Machine-learning estimates, not calculations

According to ML-estimated r²SCAN+rVV10, I4/m Ti5Te4(100) on Fm-3m DyH2(110) has a W<sub>sep</sub> of 1 J m-2.
At the ML-estimated r²SCAN+rVV10 level, trigonal SiO<sub>2</sub>(10-11) covered by columbite-type MgNb<sub>2</sub>O<sub>6</sub>(010) shows a W<sub>sep</sub> of 2.41 J m-2.